Q: What does ML-r²SCAN give for LaMo4Ge2 (space group #65)?
A: The absorption cross section per unit volume of a small sphere in water from 400 to 700 nm is 9.6 μm²/μm³.

Task: estimate the ML-r²SCAN result for Ca4Hf3Cu14Ag21Au2 (space group #8).
Answer: absorption cross section per unit volume of a small sphere in water from 400 to 700 nm 24.0 μm²/μm³

Q: What does ML-r2SCAN+rVV10 give for Cu3AsP (space group #129)?
A: The absorption cross section per unit volume of a small sphere in water from 400 to 700 nm is 29.2 μm²/μm³.

Q: What does ML-r²SCAN give for Nd4PdN7 (space group #55)?
A: The absorption cross section per unit volume of a small sphere in water from 400 to 700 nm is 15.7 μm²/μm³.

Q: What does ML-r²SCAN give for TaCoNiZn (space group #119)?
A: The absorption cross section per unit volume of a small sphere in water from 400 to 700 nm is 10.2 μm²/μm³.

Task: estimate the ML-r²SCAN result for YAg2As (space group #123).
Answer: absorption cross section per unit volume of a small sphere in water from 400 to 700 nm 14.8 μm²/μm³

Q: What does ML-r²SCAN give for Ti5Mn2CoSi4 (space group #47)?
A: The absorption cross section per unit volume of a small sphere in water from 400 to 700 nm is 11.9 μm²/μm³.

Q: What does ML-r²SCAN give for SrCo2Ga2B (space group #123)?
A: The absorption cross section per unit volume of a small sphere in water from 400 to 700 nm is 14.7 μm²/μm³.

Task: estimate the ML-r2SCAN+rVV10 result for CaNb3Se6 (space group P63/mcm).
Answer: absorption cross section per unit volume of a small sphere in water from 400 to 700 nm 7.58 μm²/μm³

Q: What does ML-r²SCAN give for Ni5Pt6Ga (space group #22)?
A: The absorption cross section per unit volume of a small sphere in water from 400 to 700 nm is 13.9 μm²/μm³.

Q: What does ML-r²SCAN give for Hf6VAs2 (space group P-62m)?
A: The absorption cross section per unit volume of a small sphere in water from 400 to 700 nm is 13.8 μm²/μm³.

Task: estimate the ML-r²SCAN result for Ag4Pt4Ga (space group #139).
Answer: absorption cross section per unit volume of a small sphere in water from 400 to 700 nm 20.1 μm²/μm³

Task: estimate the ML-r²SCAN result for Ga11Sn (space group #12).
Answer: absorption cross section per unit volume of a small sphere in water from 400 to 700 nm 3.24 μm²/μm³

Q: What does ML-r2SCAN+rVV10 give for AuZrGe2 (space group #38)?
A: The absorption cross section per unit volume of a small sphere in water from 400 to 700 nm is 11.7 μm²/μm³.

Task: estimate the ML-r²SCAN result for Pt5In2Ge (space group #55).
Answer: absorption cross section per unit volume of a small sphere in water from 400 to 700 nm 16.4 μm²/μm³

Task: estimate the ML-r²SCAN result for In3GaSn10Ge2 (space group P2/m).
Answer: absorption cross section per unit volume of a small sphere in water from 400 to 700 nm 9.6 μm²/μm³

Q: What does ML-r²SCAN give for HfScPt4 (space group #123)?
A: The absorption cross section per unit volume of a small sphere in water from 400 to 700 nm is 10.3 μm²/μm³.

Task: estimate the ML-r²SCAN result for BaPd2Sb2 (space group #129).
Answer: absorption cross section per unit volume of a small sphere in water from 400 to 700 nm 27.5 μm²/μm³

Task: estimate the ML-r²SCAN result for Ba3La12ZrScZn15 (space group #139).
Answer: absorption cross section per unit volume of a small sphere in water from 400 to 700 nm 20.8 μm²/μm³

Q: What does ML-r²SCAN give for CuSc4Se2S (space group P2/m)?
A: The absorption cross section per unit volume of a small sphere in water from 400 to 700 nm is 25.0 μm²/μm³.

Task: estimate the ML-r²SCAN result for Sc2InB3 (space group P-3m1).
Answer: absorption cross section per unit volume of a small sphere in water from 400 to 700 nm 17.2 μm²/μm³

Q: What does ML-r²SCAN give for Sb4Pd9Rh3 (space group #99)?
A: The absorption cross section per unit volume of a small sphere in water from 400 to 700 nm is 15.8 μm²/μm³.

Q: What does ML-r²SCAN give for La8Cr2Ga7Pd4 (space group #12)?
A: The absorption cross section per unit volume of a small sphere in water from 400 to 700 nm is 17.8 μm²/μm³.

Task: estimate the ML-r²SCAN result for Ca2Ga3PtSn4 (space group I4/mmm).
Answer: absorption cross section per unit volume of a small sphere in water from 400 to 700 nm 12.4 μm²/μm³

Task: estimate the ML-r²SCAN result for SrYSiMg (space group #216).
Answer: absorption cross section per unit volume of a small sphere in water from 400 to 700 nm 15.7 μm²/μm³

Q: What does ML-r²SCAN give for InNb4Pt5 (space group P4/mmm)?
A: The absorption cross section per unit volume of a small sphere in water from 400 to 700 nm is 13.0 μm²/μm³.

Task: estimate the ML-r²SCAN result for Fe4Pd2InGa (space group #166).
Answer: absorption cross section per unit volume of a small sphere in water from 400 to 700 nm 20.4 μm²/μm³

Q: What does ML-r²SCAN give for GaFeIr2Ru2F4 (space group #12)?
A: The absorption cross section per unit volume of a small sphere in water from 400 to 700 nm is 13.8 μm²/μm³.

Task: estimate the ML-r²SCAN result for Sc4Co2RhMg (space group #166).
Answer: absorption cross section per unit volume of a small sphere in water from 400 to 700 nm 16.6 μm²/μm³

Q: What does ML-r²SCAN give for ErTmSn2Pt4 (space group #194)?
A: The absorption cross section per unit volume of a small sphere in water from 400 to 700 nm is 19.9 μm²/μm³.

Q: What does ML-r²SCAN give for TiNb5Co6 (space group Immm)?
A: The absorption cross section per unit volume of a small sphere in water from 400 to 700 nm is 8.70 μm²/μm³.

Task: estimate the ML-r²SCAN result for Mg2Ni3Sc3 (space group #193).
Answer: absorption cross section per unit volume of a small sphere in water from 400 to 700 nm 17.6 μm²/μm³